Machine-learning estimates for known or invented materials (not first-principles results):

## Cs₆Dy₂₁S₃₄Cl (No. 12)
ML-DFT (r2SCAN) results
remark: 4f levels left out
r2SCAN-calculated gap in the absence of spin-orbit effects: 2.2 eV

## Ba₂P₃ (No. 14)
ML-DFT (r2SCAN) results
r2SCAN-calculated gap in the absence of spin-orbit effects: 1.0 eV

## Cs5Te3 (I4/m)
ML-DFT (r2SCAN) results
r2SCAN-calculated gap in the absence of spin-orbit effects: 0.9 eV

## Sr₂LaYB₂S₈ (No. 19)
ML-DFT (r2SCAN) results
r2SCAN-calculated gap in the absence of spin-orbit effects: 2.8 eV

## KBeAcF₆ (No. 11)
ML-DFT (r2SCAN) results
r2SCAN-calculated gap in the absence of spin-orbit effects: 7.9 eV

## Rb4ScY3S8 (P-3m1)
ML-DFT (r2SCAN) results
r2SCAN-calculated gap in the absence of spin-orbit effects: 2.4 eV

## SrZnO2 (Cmc21)
ML-DFT (r2SCAN) results
r2SCAN-calculated gap in the absence of spin-orbit effects: 2.6 eV

## platinum(II) oxide (No. 19)
ML-DFT (r2SCAN) results
r2SCAN-calculated gap in the absence of spin-orbit effects: 0.3 eV